Q: What does ML-r2SCAN+rVV10 give for the I4/mmm In (101)/P6₃/mmc MoSe₂ (0001) interface (remark: this method failed a lab check)?
A: The work of separation W_sep is 0.4 J/m2.

Task: estimate the ML-r2SCAN+rVV10 with HSE06 band edges result for P6₄22 TaSi₂ (10-10) on top of Cmcm Ta₃N₅ (001), coincidence cell 2 (remark: this method failed a lab check).
Answer: φBn 0.2 eV

Q: What does ML-r2SCAN meta-GGA give for Ta2Ni2P [P-3m1]?
A: The G-modulus is 98 GPa.

Task: estimate the ML-r2SCAN+rVV10 with HSE06 band edges result for the Pmc2₁ ScAlN₂ (010) [wurtzite (10-10)]/Pbam Ca₂SnO₄ (010) interface.
Answer: valence band offset of the film with respect to the substrate 1.9 eV

Q: What does ML-r2SCAN meta-GGA give for ThV(SbO₄)₃ [#186]?
A: The effective hole mass is 5 m0.

Q: What does ML-r2SCAN meta-GGA give for Ta4Nb7SiB4PC6 [P-6m2]?
A: The bulk modulus is 277 GPa.

Task: estimate the ML-r2SCAN meta-GGA result for LiCdSiO₃(OH) [#4].
Answer: CBM effective mass 0.5 m0

Q: What does ML-r2SCAN meta-GGA give for Y3SbRu8 [R3m]?
A: The G-modulus is 36 GPa.

Q: What does ML-r2SCAN+rVV10 give for the Sc₂WTe₅ (11-20) surface [#149]?
A: The E_vac − EF is 5.0 eV.

Task: estimate the ML-r2SCAN+rVV10 result for amorphous Hf35La28Si27Sn10 oxide (remark: a learned potential made the glass).
Answer: mass density (ρ) 6.4 g/cm³

Q: What does ML-r2SCAN meta-GGA give for amorphous SiO2/HfO2 with an oxide layer of 75% Pb and 25% La (remark: a learned potential made the glass; this method failed a lab check; the HfO2 is largely crystalline)?
A: The threshold voltage shift is -0.85 V.

Q: What does ML-r2SCAN+rVV10 give for the F-43m ZnTe (110)/C2/c Y₂MoO₆ (100) interface (remark: this method failed a lab check)?
A: The work of separation W_sep is 0.5 J/m2.

Task: estimate the ML-HSE06 hybrid DFT result for WGa₂N₄ [#227].
Answer: estimated band-gap energy 2.8 eV

Task: estimate the ML-r2SCAN+rVV10 result for the I4/mmm MoSi₂ (001)/Fm-3m Li₂Te (111) interface (remark: this method failed a lab check).
Answer: work of separation W_sep 0.6 J/m2

Q: What does ML-r2SCAN meta-GGA give for the GaSb (001)–PtSn₂ interface?
A: The γ_int is 0.6 J/m2.

Q: What does ML-r2SCAN+U give for Ni₃V₂S₈ [#64] (for T = 300 K)?
A: The isotope-pure lattice thermal conductivity (LTC) is 9 W m-1 K-1.

Task: estimate the ML-r2SCAN+U result for SrCaFeSbO₆ [#9] (for T = 300 K).
Answer: isotope-pure lattice thermal conductivity (LTC) 3 W m-1 K-1

Task: estimate the ML-r2SCAN meta-GGA result for Co3Y on amorphous HfO2 (remark: a learned potential made the glass; this method failed a lab check).
Answer: effective work function 3.5 eV

Q: What does ML-r2SCAN meta-GGA give for the V₃Mo₃Ge₂ (01-12) surface [#155]?
A: The E_vac − EF is 4.2 eV.

Task: estimate the ML-r2SCAN and HSE06 result for SrTm₄CuO₈ [#64].
Answer: static εr 18

Q: What does ML-r2SCAN meta-GGA give for NpTlCuTeS₂O₃ [#12]?
A: The effective hole mass is 2.3 m0.

Q: What does an ML model of a dielectric-dependent hybrid+SOC give for the PbHfO₃/YLuO₃ heterojunction (substrate: PrScO₃(001)) (remark: this method failed a lab check)?
A: The conduction band offset of the second layer with respect to the first layer is 2.9 eV.

Q: What does ML-r2SCAN with HSE06's shift give for amorphous Al69Hf25Zr6 oxide (remark: a learned potential made the glass; this method failed a lab check)?
A: The estimated Tauc-plot optical bandgap is 5.7 eV.

Q: What does ML-r2SCAN meta-GGA give for Ca2Cu2SbPF2 [C2/c]?
A: The G-modulus is 32 GPa.